Estimates, from a fitted model

Does anyone have the ML-estimated thermal conductivity of Sc$_{0.98}$Al$_{0.02}$InO$_3$ handy?
It's 21.6 W/(m K).

Does anyone have the ML-estimated thermal conductivity of Cu2C [Pn-3m] handy?
It's 17.8 W/(m K).

Does anyone have the ML-estimated thermal conductivity of Cu2GeO3 [Imm2] handy?
It's 4.64 W/(m K).

Does anyone have the ML-estimated thermal conductivity of K2 O6 Te1 Ti1 handy?
It's 9.6 W/(m K).